## CaSnO3/PbTi0.25Ge0.75O3 on NaTa0.25Sb0.75O3(001)
an ML model of a dielectric-dependent hybrid+SOC results
remark: this method failed a lab check
CBM of PbTi₀.₂₅Ge₀.₇₅O₃ relative to CaSnO₃: -0.85 eV

## BiInO₃/Na₀.₅K₀.₅SbO₃ heterostructure (substrate: BiScO₃(001))
an ML model of a dielectric-dependent hybrid+SOC results
remark: this method failed a lab check
CBM of K₀.₅Na₀.₅SbO₃ relative to BiInO₃: -2.69 eV

## YInO₃/KSb₀.₇₅Ta₀.₂₅O₃ heterostructure (substrate: BaSn₀.₅Ge₀.₅O₃(001))
an ML model of a dielectric-dependent hybrid+SOC results
remark: this method failed a lab check
CBM of KTa₀.₂₅Sb₀.₇₅O₃ relative to YInO₃: -2.38 eV

## SrSnO3/CaSnO3 on SrTiO3(001)
an ML model of a dielectric-dependent hybrid+SOC results
remark: this method failed a lab check
CBM of CaSnO₃ relative to SrSnO₃: 0.39 eV

## Sr0.5Pb0.5HfO3/CaZr0.5Ti0.5O3 on NaTa0.25Sb0.75O3(001)
an ML model of a dielectric-dependent hybrid+SOC results
remark: this method failed a lab check
CBM of CaZr₀.₅Ti₀.₅O₃ relative to Sr₀.₅Pb₀.₅HfO₃: -0.15 eV

## Y₀.₅La₀.₅LuO₃/SrSnO₃ heterostructure (substrate: SrTiO₃(001))
an ML model of a dielectric-dependent hybrid+SOC results
remark: this method failed a lab check
CBM of SrSnO₃ relative to La₀.₅Y₀.₅LuO₃: -3.14 eV

## β-Al1.5In0.5O3/β-AlIn0.25Ga0.75O3 on β-Al1.5In0.25Ga0.25O3(010)
an ML model of a dielectric-dependent hybrid+SOC results
remark: this method failed a lab check
CBM of β-AlIn₀.₂₅Ga₀.₇₅O₃ relative to β-Al₁.₅In₀.₅O₃: -0.17 eV

## BaTiO3/Sr0.5Ca0.5ZrO3 on BiSc0.5In0.5O3(001)
an ML model of a dielectric-dependent hybrid+SOC results
remark: this method failed a lab check
CBM of Sr₀.₅Ca₀.₅ZrO₃ relative to BaTiO₃: 1.98 eV

## SrTi₀.₂₅Sn₀.₇₅O₃/Sr₀.₅Ba₀.₅TiO₃ heterostructure (substrate: BaTiO₃(001))
an ML model of a dielectric-dependent hybrid+SOC results
remark: this method failed a lab check
CBM of Ba₀.₅Sr₀.₅TiO₃ relative to SrSn₀.₇₅Ti₀.₂₅O₃: -1.25 eV

## Na0.5Ag0.5Ta0.5Nb0.5O3/LaAlO3 on GdScO3(001)
an ML model of a dielectric-dependent hybrid+SOC results
remark: this method failed a lab check
CBM of LaAlO₃ relative to Na₀.₅Ag₀.₅Ta₀.₅Nb₀.₅O₃: 1.90 eV

## KSb₀.₇₅Ta₀.₂₅O₃/K₀.₅Na₀.₅Ta₀.₅Nb₀.₅O₃ heterostructure (substrate: Ba₀.₅Ca₀.₅TiO₃(001))
an ML model of a dielectric-dependent hybrid+SOC results
remark: this method failed a lab check
CBM of K₀.₅Na₀.₅Ta₀.₅Nb₀.₅O₃ relative to KTa₀.₂₅Sb₀.₇₅O₃: 0.50 eV

## NaNbO₃/CaZrO₃ heterostructure (substrate: PrScO₃(001))
an ML model of a dielectric-dependent hybrid+SOC results
remark: this method failed a lab check
CBM of CaZrO₃ relative to NaNbO₃: 2.43 eV

## PbTiO3/Ba0.5Pb0.5Sn0.25Ti0.75O3 on KTaO3(001)
an ML model of a dielectric-dependent hybrid+SOC results
remark: this method failed a lab check
CBM of Ba₀.₅Pb₀.₅Sn₀.₂₅Ti₀.₇₅O₃ relative to PbTiO₃: -0.05 eV

## β-Ga₀.₅Al₁.₅O₃/β-Al₀.₂₅In₀.₅Ga₁.₂₅O₃ heterostructure (substrate: β-Al₀.₅Ga₁.₅O₃(2̄01))
an ML model of a dielectric-dependent hybrid+SOC results
remark: this method failed a lab check
CBM of β-Al₀.₂₅In₀.₅Ga₁.₂₅O₃ relative to β-Al₁.₅Ga₀.₅O₃: -1.37 eV

## SrSnO₃/Pb₀.₅Ba₀.₅TiO₃ heterostructure (substrate: SrHf₀.₇₅Ti₀.₂₅O₃(001))
an ML model of a dielectric-dependent hybrid+SOC results
remark: this method failed a lab check
CBM of Ba₀.₅Pb₀.₅TiO₃ relative to SrSnO₃: -0.27 eV

## β-Ga₁.₅In₀.₅O₃/β-Ga₁.₇₅In₀.₂₅O₃ heterostructure (substrate: β-Ga₂O₃(010))
an ML model of a dielectric-dependent hybrid+SOC results
remark: this method failed a lab check
CBM of β-In₀.₂₅Ga₁.₇₅O₃ relative to β-In₀.₅Ga₁.₅O₃: 0.27 eV

## PbTiO3/NaTa0.25Sb0.75O3 on SrTiO3(001)
an ML model of a dielectric-dependent hybrid+SOC results
remark: this method failed a lab check
CBM of NaTa₀.₂₅Sb₀.₇₅O₃ relative to PbTiO₃: 0.04 eV

## β-AlGaO₃/β-Ga₂O₃ heterostructure (substrate: β-AlIn₀.₂₅Ga₀.₇₅O₃(2̄01))
an ML model of a dielectric-dependent hybrid+SOC results
remark: this method failed a lab check
CBM of β-Ga₂O₃ relative to β-AlGaO₃: -0.84 eV

## PbTiO₃/CaZrO₃ heterostructure (substrate: KTaO₃(001))
an ML model of a dielectric-dependent hybrid+SOC results
remark: this method failed a lab check
CBM of CaZrO₃ relative to PbTiO₃: 2.30 eV

## BiGaO3/BiYO3 on SrHfO3(001)
an ML model of a dielectric-dependent hybrid+SOC results
remark: this method failed a lab check
CBM of BiYO₃ relative to BiGaO₃: 1.02 eV

## KNbO₃/Sr₀.₅Pb₀.₅Zr₀.₅Ge₀.₅O₃ heterostructure (substrate: YLuO₃(001))
an ML model of a dielectric-dependent hybrid+SOC results
remark: this method failed a lab check
CBM of Sr₀.₅Pb₀.₅Zr₀.₅Ge₀.₅O₃ relative to KNbO₃: 2.18 eV

## β-Al₀.₇₅In₀.₅Ga₀.₇₅O₃/β-Ga₁.₂₅Al₀.₇₅O₃ heterostructure (substrate: β-Al₀.₅In₀.₅GaO₃(001))
an ML model of a dielectric-dependent hybrid+SOC results
remark: this method failed a lab check
CBM of β-Al₀.₇₅Ga₁.₂₅O₃ relative to β-Al₀.₇₅In₀.₅Ga₀.₇₅O₃: 0.40 eV

## Bi₀.₅Y₀.₅InO₃/NaSb₀.₇₅Ta₀.₂₅O₃ heterostructure (substrate: CaTiO₃(001))
an ML model of a dielectric-dependent hybrid+SOC results
remark: this method failed a lab check
CBM of NaTa₀.₂₅Sb₀.₇₅O₃ relative to Y₀.₅Bi₀.₅InO₃: -1.26 eV

## β-Al1.25In0.25Ga0.5O3/β-AlIn0.25Ga0.75O3 on β-AlGaO3(−201)
an ML model of a dielectric-dependent hybrid+SOC results
remark: this method failed a lab check
CBM of β-AlIn₀.₂₅Ga₀.₇₅O₃ relative to β-Al₁.₂₅In₀.₂₅Ga₀.₅O₃: -0.14 eV

## Sr0.5Pb0.5SnO3/SrSnO3 on Sr0.5Pb0.5Zr0.5Ti0.5O3(001)
an ML model of a dielectric-dependent hybrid+SOC results
remark: this method failed a lab check
CBM of SrSnO₃ relative to Sr₀.₅Pb₀.₅SnO₃: -0.12 eV

## LaScO₃/PbSnO₃ heterostructure (substrate: BaTiO₃(001))
an ML model of a dielectric-dependent hybrid+SOC results
remark: this method failed a lab check
CBM of PbSnO₃ relative to LaScO₃: -2.59 eV

## β-Ga₁.₂₅Al₀.₇₅O₃/β-Al₀.₂₅In₀.₂₅Ga₁.₅O₃ heterostructure (substrate: β-Al₀.₇₅In₀.₅Ga₀.₇₅O₃(2̄01))
an ML model of a dielectric-dependent hybrid+SOC results
remark: this method failed a lab check
CBM of β-Al₀.₂₅In₀.₂₅Ga₁.₅O₃ relative to β-Al₀.₇₅Ga₁.₂₅O₃: -0.39 eV

## β-Ga₁.₂₅Al₀.₇₅O₃/β-AlGa₀.₅In₀.₅O₃ heterostructure (substrate: β-Al₀.₂₅Ga₁.₇₅O₃(010))
an ML model of a dielectric-dependent hybrid+SOC results
remark: this method failed a lab check
CBM of β-AlIn₀.₅Ga₀.₅O₃ relative to β-Al₀.₇₅Ga₁.₂₅O₃: -0.79 eV

## β-Ga₁.₇₅In₀.₂₅O₃/β-AlGaO₃ heterostructure (substrate: β-Al₁.₂₅In₀.₂₅Ga₀.₅O₃(001))
an ML model of a dielectric-dependent hybrid+SOC results
remark: this method failed a lab check
CBM of β-AlGaO₃ relative to β-In₀.₂₅Ga₁.₇₅O₃: 1.15 eV

## β-Y₁.₇₅Al₀.₂₅O₃/β-Al₀.₇₅In₀.₅Ga₀.₇₅O₃ heterostructure (substrate: β-Ga₂O₃(2̄01))
an ML model of a dielectric-dependent hybrid+SOC results
remark: this method failed a lab check
CBM of β-Al₀.₇₅In₀.₅Ga₀.₇₅O₃ relative to β-Al₀.₂₅Y₁.₇₅O₃: -1.83 eV

## Ca₀.₅Pb₀.₅Zr₀.₅Ge₀.₅O₃/Ca₀.₅Sr₀.₅SnO₃ heterostructure (substrate: LaAlO₃(001))
an ML model of a dielectric-dependent hybrid+SOC results
remark: this method failed a lab check
CBM of Sr₀.₅Ca₀.₅SnO₃ relative to Ca₀.₅Pb₀.₅Zr₀.₅Ge₀.₅O₃: -1.02 eV

## β-Al₀.₇₅In₀.₅Ga₀.₇₅O₃/β-Al₀.₂₅In₀.₂₅Ga₁.₅O₃ heterostructure (substrate: β-Al₀.₅In₀.₂₅Ga₁.₂₅O₃(2̄01))
an ML model of a dielectric-dependent hybrid+SOC results
remark: this method failed a lab check
CBM of β-Al₀.₂₅In₀.₂₅Ga₁.₅O₃ relative to β-Al₀.₇₅In₀.₅Ga₀.₇₅O₃: -0.12 eV